Values estimated by a neural network for known or invented materials:

[ML-DFT (r2SCAN)] a-Hf0.07Si0.18Te0.26S0.49 (remark: a learned potential made the glass): static dielectric constant = 10
[ML-DFT (r2SCAN)] amorphous Mg52B38Si10 oxide (remark: a learned potential made the glass): static dielectric constant = 7.1
[ML-DFT (r2SCAN)] a-Si0.63O0.15H0.22 (2.153 g/cm3) (remark: a learned potential made the glass): static dielectric constant = 11
[ML-DFT (r2SCAN)] a-Zn0.64In0.29Ca0.07O1.145 (remark: a learned potential made the glass): static dielectric constant = 14
[ML-DFT (r2SCAN)] amorphous 34.2B2O3–21.9K2O–19.3P2O5–24.6ZnO (mol%) (remark: a learned potential made the glass): static dielectric constant = 5.8
[ML-DFT (r2SCAN)] amorphous Ta63Si29Hf8 oxide (remark: a learned potential made the glass): static dielectric constant = 12
[ML-DFT (r2SCAN)] a-W0.68Ge0.21In0.11O2.625 (remark: a learned potential made the glass): static dielectric constant = 9
[ML-DFT (r2SCAN)] a-SiZrOxNy (Si:Zr = 94:6, O:N = 75:25) (remark: a learned potential made the glass): static dielectric constant = 5.4
[ML-DFT (r2SCAN)] a-GeAlOxNy (Ge:Al = 65:35, O:N = 65:35) (remark: a learned potential made the glass): static dielectric constant = 10
[ML-DFT (r2SCAN)] a-Zn0.37W0.28Zr0.22Mg0.13O1.78 (remark: a learned potential made the glass): static dielectric constant = 15
[ML-DFT (r2SCAN)] a-Ta0.66W0.34O2.67 (remark: a learned potential made the glass): static dielectric constant = 16
[ML-DFT (r2SCAN)] a-GaTaAlBOxNy (Ga:Ta:Al:B = 73:15:9:3, O:N = 58:42) (remark: a learned potential made the glass): static dielectric constant = 14
[ML-DFT (r2SCAN)] a-Hf0.83Te0.17O2 (remark: a learned potential made the glass): static dielectric constant = 18
[ML-DFT (r2SCAN)] a-Ta0.86Si0.14O2.43 (remark: a learned potential made the glass): static dielectric constant = 16
[ML-DFT (r2SCAN)] a-Ta0.56Bi0.36Ti0.08O2.1 (remark: a learned potential made the glass): static dielectric constant = 24
[ML-DFT (r2SCAN)] amorphous Ge5P5Ga85Te5 (remark: a learned potential made the glass): static dielectric constant = 20
[ML-DFT (r2SCAN)] amorphous Si45P17In12Te26 (remark: a learned potential made the glass): static dielectric constant = 19
[ML-DFT (r2SCAN)] a-SiPOxNy (Si:P = 86:14, O:N = 38:62) (remark: a learned potential made the glass): static dielectric constant = 6.8
[ML-DFT (r2SCAN)] a-Ti0.79Ca0.21O1.79 (remark: a learned potential made the glass): static dielectric constant = 27
[ML-DFT (r2SCAN)] amorphous B67Si33 oxynitride with 11% N (remark: a learned potential made the glass): static dielectric constant = 3.8
[ML-DFT (r2SCAN)] a-Zr0.46Ta0.39Nb0.15O2.27 (remark: a learned potential made the glass): static dielectric constant = 21
[ML-DFT (r2SCAN)] amorphous Ti74B26 oxynitride with 39% N (remark: a learned potential made the glass): static dielectric constant = 26
[ML-DFT (r2SCAN)] a-Hf0.65Ta0.15Al0.11Si0.09O2.02 (remark: a learned potential made the glass): static dielectric constant = 16
[ML-DFT (r2SCAN)] a-Ge0.36Si0.09Te0.32Se0.23 (remark: a learned potential made the glass): static dielectric constant = 19
[ML-DFT (r2SCAN)] amorphous P67Si3Te16S14 (remark: a learned potential made the glass): static dielectric constant = 14
[ML-DFT (r2SCAN)] a-Al0.92B0.08O1.5 (remark: a learned potential made the glass): static dielectric constant = 8
[ML-DFT (r2SCAN)] a-AlLaOxNy (Al:La = 58:42, O:N = 42:58) (remark: a learned potential made the glass): static dielectric constant = 19
[ML-DFT (r2SCAN)] a-B0.53Si0.42Zr0.05O1.735 (remark: a learned potential made the glass): static dielectric constant = 4.0
[ML-DFT (r2SCAN)] a-Zn0.65Si0.24Ga0.11O1.295 (remark: a learned potential made the glass): static dielectric constant = 10
[ML-DFT (r2SCAN)] a-SiHfOxNy (Si:Hf = 89:11, O:N = 75:25) (remark: a learned potential made the glass): static dielectric constant = 5.9
[ML-DFT (r2SCAN)] amorphous Ag52Ta30Al18 oxide (remark: a learned potential made the glass): static dielectric constant = 17
[ML-DFT (r2SCAN)] amorphous Sn34Mg28Ba24Ga14 oxide (remark: a learned potential made the glass): static dielectric constant = 13